Estimated by a model fitted to DFT

ferroelectric orthorhombic HfO2, Na_i defect and a single F atom replacing O side by side | surrogate HSE06 | binding energy of the complex formed via F_O(+1) + Na_i(+1) → F_O–Na_i(+2) -0.14 eV
wurtzite AlN (P63mc), Hf_Al-Sn_Al pair | surrogate HSE06 | binding energy (positive if they attract) (Hf_Al(0) + Sn_Al(-1) → Hf_Al–Sn_Al(-1)) 1.21 eV
ZnS (F-43m), Ru migration by the interstitial mechanism, zinc-blende, charge +1 | surrogate r2SCAN | kinetic barrier to long-range diffusion 0.8 eV
silicon, interstitial F next to interstitial Fe | ML-HSE06 (remark: shallow levels aren't counted) | +2/+1 level relative to the VBM 0.1 eV